## orthorhombic AsCa3Sb in No. 64
ML-r2SCAN+rVV10 results
predicted lowest direct bandgap including spin-orbit interaction: 0.96 eV

## Sr5Sb2O2 in Ima2
ML-HSE06 results
predicted lowest direct bandgap including spin-orbit interaction: 1.83 eV

## monoclinic Ba6LaO18ReRu2 in No. 8
ML-HSE06 results
predicted lowest direct bandgap including spin-orbit interaction: 1.34 eV

## orthorhombic CdF6GaNa in No. 74
ML-HSE06 results
predicted lowest direct bandgap including spin-orbit interaction: 6.22 eV

## trigonal Cl6MgSbTl in No. 149
ML-HSE06 results
predicted lowest direct bandgap including spin-orbit interaction: 3.58 eV

## monoclinic Cl4HILi2STh in No. 11
ML-HSE06 results
predicted lowest direct bandgap including spin-orbit interaction: 4.19 eV

## triclinic Br7ClF4Hg12 in No. 2
ML-r2SCAN+rVV10 results
predicted lowest direct bandgap including spin-orbit interaction: 2.09 eV

## trigonal HgO6Ra3Sn2 in No. 164
ML-HSE06 results
predicted lowest direct bandgap including spin-orbit interaction: 2.53 eV

## hexagonal LuO4SrY in No. 174
ML-GW (G0W0 from r2SCAN) results
predicted lowest direct bandgap including spin-orbit interaction: 5.52 eV

## rhombohedral MgRbSb in No. 160
ML-r2SCAN+rVV10 results
predicted lowest direct bandgap including spin-orbit interaction: 1.25 eV

## tetragonal AlAs3In2 in No. 119
ML-r2SCAN results
predicted lowest direct bandgap including spin-orbit interaction: 0.70 eV

## CsCa2Nb3O10 in P4/mmm
ML-HSE06 results
predicted lowest direct bandgap including spin-orbit interaction: 3.32 eV

## monoclinic Al4I2Sb3 in No. 12
ML-r2SCAN+rVV10 results
predicted lowest direct bandgap including spin-orbit interaction: 1.13 eV

## triclinic GaH5I3NO5 in No. 2
ML-r2SCAN+rVV10 results
predicted lowest direct bandgap including spin-orbit interaction: 3.36 eV

## rhombohedral AgCs9F23Ti3 in No. 166
ML-HSE06 results
predicted lowest direct bandgap including spin-orbit interaction: 2.45 eV

## trigonal CaCdHSb in No. 156
ML-r2SCAN results
predicted lowest direct bandgap including spin-orbit interaction: 1.53 eV